HgSrK2F6 (space group P-4n2); ML-r2SCAN+SOC; bandgap (r2SCAN, SOC included) 3.54 eV